Machine-learning estimates, not calculations

formula & theory & remark & result \\
\hline
Ba$_3$SnO (110)/Ta (110) stack & surrogate r2SCAN+rVV10 & - & work of separation (WoS) 1.4 J m-2 \\
AgMg(110) on Li2SiO3(100) (lithium metasilicate structure) & surrogate r2SCAN+rVV10 & this method failed a lab check: a work of adhesion's change between two substrates & interfacial cleavage energy 0.45 J m-2 \\